Rough figures, taken from calculations and perturbed at random.

Going by approximate r2SCAN (VASP, on a learned potential's structure, cutoff ev: 450, mesh ang: 32, semicore: True), the segregation energy per defect for the second form of the Σ11(332) GB in rhodium with an interstitial sulfur impurity in cavity 1 (2-fold simulation cell) should be about -2.5 eV.
Here the segregation energy per defect for the Si-doped Ir Σ11(113) GB (tight substitutional site) is given by approximate r2SCAN (Ansatz, on a learned potential's structure, coarse mesh) as -0.6 eV.
For the Σ5(100) twist GB of Cu co-doped with O in interstitial position 2 and S on the tight Cu site, approximate r²SCAN gives the segregation energy per defect as about -0.2 eV.
Entry for a Σ7(0001) Ru twist boundary co-doped with O (interstitial site 1) and S (spacious substitutional site): approximate r²SCAN segregation energy per defect = -1.73 eV.
Approximate r2SCAN (VASP, cutoff ev: 450, mesh ang: 32) segregation energy per defect for a Σ27(115) Co GB with O_i in cavity 1: -0.95 eV.
For the segregation energy per defect of Cu Σ3(112) with substitutional S at the expanded GB site, approximate r²SCAN yields about -0.5 eV.
In the case of the Co Σ3(111) CSL boundary with N solute in interstitial void no. 1 (9-fold simulation cell), the segregation energy per defect from approximate r2SCAN (Ansatz, mesh ang: 32) is -0.52 eV.
We report the approximate HSE06 (Ansatz, on a learned potential's structure, coarse mesh) segregation energy per defect for the W Σ9(114) grain boundary (structure 2) with substitutional Cl at the loose site as about -2.8 eV.
With approximate LDA (Quantum ESPRESSO, on a learned potential's structure), the segregation energy per defect for the Cu Σ13(320) GB with interstitial C (site 1) and substitutional S (expanded site) is -0.53 eV.
Evaluating the segregation energy per defect for the Σ3(112) grain boundary of tungsten with solute O in interstice 1 with approximate r2SCAN (Ansatz, on a learned potential's structure, mesh ang: 32, spin orbit: True) gives -1.43 eV.
